{"formula": "Ag4(MnO4)Te", "sg": "P213", "xc": "ML-DD-r2SCANH with spin-orbit coupling", "predicted E_gap [eV]": 1.1}